formula, theory, remark, result
amorphous Ge13Si16Se49Te22, ML-r2SCAN+D3, a learned potential made the glass, estimated gap without tail states 1.52 eV
Si17.8Ta17.1O39.1N26.1 glass, ML-r²SCAN, a learned potential made the glass, estimated bandgap energy with band tails included 2.38 eV
amorphous As76Al24 oxynitride with 10% N, ML-HSE, a learned potential made the glass, estimated bandgap energy with band tails included 3.99 eV
Ga-Mg-O glass (cation ratio Ga:Mg = 53:47), ML-r²SCAN, a learned potential made the glass, estimated bandgap energy with band tails included 3.22 eV
"SrSiMgON glass (28.3 at.% Sr, 11.9 at.% Si, 5.5 at.% Mg, 47.8 at.% O and 6.5 at.% N)", ML-HSE, a learned potential made the glass, estimated bandgap energy with band tails included 3.51 eV
"silicon-antimony-tellurium glass (22 at.% Si, 22 at.% Sb and 56 at.% Te)", ML-r2SCAN+D3, a learned potential made the glass, estimated gap without tail states 1.21 eV
"germanium-silicon-sulfur glass (46 at.% Ge, 16 at.% Si and 38 at.% S)", ML-HSE, a learned potential made the glass, estimated gap without tail states 1.85 eV
amorphous Si24Te52Se24, ML-r2SCAN+D3, a learned potential made the glass, estimated gap without tail states 1.39 eV
amorphous Ge31Ga5S64, ML-HSE, a learned potential made the glass, estimated gap without tail states 2.85 eV
Si-Hf-Al-O glass (cation ratio Si:Hf:Al = 72:19:9), ML-r²SCAN, a learned potential made the glass, estimated bandgap energy with band tails included 4.59 eV
amorphous As41Ge11S38Te10, ML-r2SCAN+D3, a learned potential made the glass, estimated gap without tail states 1.63 eV
Sc-doped SiO2 glass (19 cation % Sc), ML-r²SCAN, a learned potential made the glass, estimated bandgap energy with band tails included 4.50 eV